- K₂ZrGeTe₈ [C2], evaluated at temperature T = 300 K: ML-r2SCAN+rVV10 κL 0.47 W/(m·K)
- Mn2Bi2O7 [Fd-3m], at 300 K: ML-r2SCAN+U κL 1.92 W/(m·K)